Machine-learning estimates, not calculations

formula	functional	remark	work of separation [J/m²]
Fm-3m Cu(100) on P-3m1 TiS2(0001)	ML-r²SCAN+rVV10	this method failed a lab check: work of separation	1.59